# ML estimates for known or invented materials

Crystal; Symmetry; Case; Theory; Remark; Result
amorphous ZrO₂–InTi interface; -; -; ML-r2SCAN meta-GGA; "a learned potential made the glass; this method failed a lab check"; effective work function 3.83 eV
Ge₀.₇₅Si₀.₂₅/Zn₀.₂₅Cd₀.₁₈₇₅Mg₀.₅₆₂₅S heterojunction, coherently strained to (110)-oriented Ge; -; -; ML-HSE06+SOC; this method failed a lab check; hole barrier from the first layer into the second 2.42 eV
LiHSeO₄ (001) surface; P2₁/c; from the bulk band edges; ML-r2SCAN meta-GGA; -; ionization potential 8.41 eV
PtCoO₂(011̄2) (delafossite type)/Pb(001) interface; -; -; ML-r2SCAN+rVV10; this method failed a lab check; work of separation 1.34 J/m²